# Learned estimates of DFT results for real and hypothetical materials (not first-principles results)

Q: What does ML-r2SCAN+U give for a neutral Sr vacancy in Sr2GaTeO6 (Cc) (Sr-rich)?
A: The ΔEf is 5.34 eV.

Task: estimate the ML-DFT-HSE06 result for the neutral V_Bi defect in Cs2Bi4Se7 (P21/m) (bismuth-rich environment).
Answer: ΔEf 2.70 eV

Q: What does ML-DFT-r2SCAN give for the neutral V_Lu defect in LuGaHfO5 (P2/m) (lutetium-rich environment)?
A: The ΔEf is 14.61 eV.

Task: estimate the ML-DFT-PBEsol result for the neutral V_Si defect in DyMn8Si (Cmcm) (silicon-rich environment).
Answer: ΔEf 3.19 eV